These calculated values have been blurred a little, so none is exact.

Evaluating the (0/−) defect level below the bottom of the conduction band for a vacancy of C next to interstitial H in C (Fd-3m) with approximate HSE06 gives about 3.04 eV.
With approximate HSE06, the (3+/2+) defect level below the bottom of the conduction band for N at the O position (N_O) in α-Al2O3 (R-3c) is 7.02 eV.
Q: What is the approximate HSE06 (−/2−) defect level below the bottom of the conduction band for Be on Al's site next to Li on Al's site in wurtzite AlN (P63mc)? A: 4.40 eV.
For reference, the approximate HSE06 (+/−) defect level below the bottom of the conduction band for the Mn–F complex (Mn_Ga–F_N) in wurtzite GaN (P63mc) is -0.19 eV.
Approximate HSE06 predicts the (0/−) defect level below the bottom of the conduction band for a C self-interstitial (C_i) in C (Fd-3m) to be 1.23 eV.
Estimated (2+/+) defect level below the bottom of the conduction band for a vacancy of Be next to a vacancy of O in wurtzite BeO (P63mc) (approximate HSE06): about 9.0 eV.
Approximate HSE06 puts the (7+/5+) defect level below the bottom of the conduction band for the Li–C complex (Li_i–C_O) in m-HfO2 (remark: the host may rearrange around C_O–Li_i(+7); C_O–Li_i(+7) may not be converged; C_O–Li_i(+5) may not be converged) at about 3.67 eV.
This section concerns the Cl–C complex (Cl_i–C_Si) in diamond cubic Si (Fd-3m) (remark: the host may rearrange around C_Si–Cl_i(0)), whose (+/0) defect level below the bottom of the conduction band in approximate HSE06 is 0.10 eV.
Method: approximate HSE06; property: (+/0) defect level below the bottom of the conduction band; structure: the O–C complex (O_N–C_N) in beta-Si3N4; value: 4.8 eV.
Going by approximate HSE06, the (+/0) defect level below the bottom of the conduction band for the S–B complex (S_C–B_C) in 4H-SiC (P63mc) should be 0.9 eV.
For a system consisting of Ga on Zr's site next to Ti on Zr's site in monoclinic ZrO2 (P21/c), the approximate HSE06 (0/−) defect level below the bottom of the conduction band is about 4.55 eV.
In the approximate HSE06 description of the vacancy–Ta complex (Va_Zr–Ta_Hf) in HfZrO4 (Pc, an ordered alloy) (remark: Ta_Hf–v_Zr(+1) can rearrange into a lower defect; the host may rearrange around Ta_Hf–v_Zr(+1); the host may rearrange around Ta_Hf–v_Zr(0); Ta_Hf–v_Zr can rearrange into a lower defect), the (+/0) defect level below the bottom of the conduction band is about 4.2 eV.
Method: approximate HSE06; property: (2+/0) defect level below the bottom of the conduction band; structure: the vacancy–Si complex (Va_O–Si_Ge) in alpha-quartz GeO2 (remark: Si_Ge–v_O(+2) may not be converged); value: 2.41 eV.
According to approximate HSE06, the (−/2−) defect level below the bottom of the conduction band for P on Ge's site next to a vacancy of Si in zinc-blende SiGe (F-43m, an ordered alloy) equals about -0.1 eV.
The predicted (3+/2+) defect level below the bottom of the conduction band for the S–Mg complex (S_O–Mg_Si) in alpha-quartz SiO2 (P3221) (remark: Mg_Si–S_O(+3) has rearranged away from the named sites; Mg_Si–S_O(+3) may not be converged; the host may rearrange around Mg_Si–S_O(+3)), using approximate HSE06, is about 7.0 eV.
